Compound; Space group; Theory; E_b (hole polaron) [meV]
YMgLi3Se4; P-43m, #215; ML-r²SCAN; 97
C22H44N2O4; P-1, #2; ML-r²SCAN+rVV10 and r²SCAN; 262